Surrogate-model predictions

α-quartz SiO2, Na interstitial and the Li interstitial side by side | estimated HSE06 (remark: shallow levels aren't counted) | ε(+2/0) − E_V 5.12 eV
ferroelectric orthorhombic HfO2, vacancy left by a missing Hf atom directly beside Y on the Hf sublattice | ML-HSE06 (remark: shallow levels aren't counted) | ε(0/-1) − E_V 1.1 eV
β-Si3N4, substitutional silver on the silicon sublattice paired with a Ba_Si substitution | ML-predicted HSE06 (remark: shallow levels aren't counted) | transition level above valence band (-2/-3) 2.77 eV
β-Ga2O3, Cl_O-Cu_i complex | ML-predicted HSE06 (remark: shallow levels aren't counted) | transition level for +3/+2 relative to the VBM 1.49 eV